Estimates for ideal, clean interfaces

Within ML-r²SCAN+rVV10, the LaPt2(110) [Fd-3m]/YGe3(010) [Cmcm] interface is found to have a separation work of 2.93 J/m2.
the WB2(10-12) [P63/mmc]/Na(110) [Im-3m] interface was studied in ML-r²SCAN+rVV10, where its separation work equals 1.59 J/m2.
P4/mmm TiAlN2(001) [rock salt (100)] on Fm-3m MgSe(100) was studied in ML-r²SCAN+rVV10 (remark: this method failed a lab check: work of separation), where its separation work equals 0.9 J/m2.
Within ML-r²SCAN+rVV10, R-3m Ca2PI(0001) on Fm-3m RbI(110) is found to have a separation work of 0.26 J/m2.
Within ML-r²SCAN+rVV10, P4/mmm NbIr(110) on Fd-3m Ge(110) (remark: this method failed a lab check: work of separation) is found to have a separation work of 3.29 J/m2.
La(001) on ZrO2(210) (polar orthorhombic hafnia structure) was studied in ML-r²SCAN+rVV10 (remark: this method failed a lab check: a work of adhesion's change between two substrates), where its ideal work of separation (W_sep) equals 1.66 J/m2.
the Re(0001) [P63/mmc]/Li3N(11-20) [P6/mmm] interface was studied in ML-r²SCAN+rVV10 (remark: this method failed a lab check: work of separation), where its separation work equals 2.79 J/m2.
Within ML-r²SCAN+rVV10, the C(100) [Fd-3m]/SrCl2(111) [Fm-3m] interface is found to have a separation work of 0.05 J/m2.
the CuAu3(100) [Pm-3m]/CoGa(110) [Pm-3m] interface was studied in ML-r²SCAN+rVV10, where its separation work equals 2.91 J/m2.
the Ti3O(10-10) [P-31c]/Ti2InN(0001) [P63/mmc] interface was studied in ML-r²SCAN+rVV10, where its separation work equals 3.64 J/m2.
Within ML-r²SCAN+rVV10, the Ti6Ge5(010) [Ibam]/Mn3Ga(001) [I4/mmm] interface is found to have a separation work of 3.39 J/m2.
P63/mmc Nb2GaC(0001) on Fd-3m Ge(110) was studied in ML-r²SCAN+rVV10 (remark: this method failed a lab check: work of separation), where its separation work equals 3.67 J/m2.
Within ML-r²SCAN+rVV10, the Cu3Au(110) [Pm-3m]/PrMg(100) [Pm-3m] interface is found to have a separation work of 2.67 J/m2.
Within ML-r²SCAN+rVV10, the Ti5Se4(110) [I4/m]/Sr2TiO4(001) [I4/mmm] interface (remark: this method failed a lab check: work of separation) is found to have a separation work of 0.87 J/m2.
a film of Al(001) on SrSnO3(001) was studied in ML-r²SCAN+rVV10 (remark: this method failed a lab check: a work of adhesion's change between two substrates), where its ideal work of separation (W_sep) equals 2.47 J/m2.
a film of Ba(110) on ZrSi(111) was studied in ML-r²SCAN+rVV10 (remark: this method has passed no lab check, and failed one on pairs that react), where its ideal work of separation (W_sep) equals 1.53 J/m2.
the ZrB12(111) [Fm-3m]/Si(100) [Fd-3m] interface was studied in ML-r²SCAN+rVV10 (remark: this method failed a lab check: work of separation), where its separation work equals 3.11 J/m2.
P42/mnm MoO2(101) on Pm-3m PrCd(110) was studied in ML-r²SCAN+rVV10, where its separation work equals 2.55 J/m2.
Within ML-r²SCAN+rVV10, Fm-3m Cu(100) on I4/mmm Pt2Si(101) is found to have a separation work of 2.92 J/m2.
Within ML-r²SCAN+rVV10, the TeO3(01-12) [R-3c]/K2PdCl4(001) [P4/mmm] interface is found to have a separation work of 0.57 J/m2.
Within ML-r²SCAN+rVV10, the ScPt(110) [Pm-3m]/SiC2N4(110) [Pn-3m] interface (remark: this method failed a lab check: work of separation) is found to have a separation work of 0.96 J/m2.
Within ML-r²SCAN+rVV10, the FeB(001) [Pnma]/InTe(100) [Fm-3m] interface is found to have a separation work of 1.43 J/m2.
the CaZnF4(101) [I41/a]/MgO2H2(0001) [P-3m1] interface was studied in ML-r²SCAN+rVV10, where its separation work equals 0.67 J/m2.
Within ML-r²SCAN+rVV10, Fm-3m Ag(100) on P42/mnm MnF2(101) (remark: this method failed a lab check: work of separation) is found to have a separation work of 0.64 J/m2.
the Co(10-10) [P63/mmc]/BiPO4(10-10) [P3121] interface was studied in ML-r²SCAN+rVV10 (remark: this method failed a lab check: work of separation), where its separation work equals 1.06 J/m2.
Within ML-r²SCAN+rVV10, the AuZn(111) [Pm-3m]/Ni3P(110) [I-4] interface is found to have a separation work of 2.44 J/m2.
Within ML-r²SCAN+rVV10, Fm-3m Ac(111) on Cmcm ScSi(001) is found to have a separation work of 1.87 J/m2.
the ThN(111) [Fm-3m]/Pd2Si(0001) [P-62m] interface was studied in ML-r²SCAN+rVV10, where its separation work equals 4.25 J/m2.
the ZrNi3(0001) [P63/mmc]/NbAu2(10-10) [P6/mmm] interface was studied in ML-r²SCAN+rVV10, where its separation work equals 4.82 J/m2.
Within ML-r²SCAN+rVV10, the Ti3B4(001) [Immm]/CoSi(110) [P213] interface is found to have a separation work of 3.64 J/m2.
Within ML-r²SCAN+rVV10, the NbRu(101) [P4/mmm]/Li(110) [Im-3m] interface is found to have a separation work of 2.15 J/m2.
Within ML-r²SCAN+rVV10, Fm-3m Al(110) on P63/mmc La(0001) is found to have a separation work of 2.16 J/m2.